Machine-learning estimates, not calculations

α-quartz SiO2, interstitial Pd atoms in charge state +2; ML-estimated HSE06; activation energy for migration 0.51 eV
monoclinic ZrO₂, vanadium interstitial migration, q=+1; estimated DFT (r2SCAN); migration barrier 2.71 eV
SiC [F-43m], Ta migration by the vacancy mechanism, 3C, on Si's site, paired with a vacancy of Si, charge +2; ML-r2SCAN; diffusion barrier 5.7 eV
hexagonal La2O3, Re_La-V_La pair in the +1 charge state; ML-estimated r2SCAN; migration energy 2.35 eV
bixbyite Sc2O3, interstitial Sb atom in charge state +3; ML-estimated r2SCAN; rate-limiting migration barrier 1.87 eV
tetragonal SrTiO3, W_int with charge +4; ML-estimated HSE06; energy barrier for diffusion (excluding formation) 2.43 eV
GaN, Nb on Ga moving with a neighbouring V_Ga with charge -3, wurtzite; surrogate r2SCAN; diffusion barrier 2.48 eV
ZnS [F-43m], Si migration by the interstitial mechanism, zinc-blende, charge 0; ML-estimated HSE06; hopping barrier for long-range diffusion 0.82 eV
ZnO, Pt_i(+2), wurtzite; estimated r2SCAN; hopping barrier for long-range diffusion 1.23 eV
Ge, vacancy-mediated K_Ge (V_Ge partner) with charge +1, diamond-cubic; ML-HSE06; energy barrier for diffusion (excluding formation) 1.94 eV
GeO2 [P42/mnm], Co on interstitial sites in charge state +2, rutile; ML-estimated r2SCAN; migration energy 0.49 eV
Al2O3 [R-3c], interstitial arsenic diffusion, corundum, charge 0; surrogate r2SCAN; hopping barrier for long-range diffusion 1.55 eV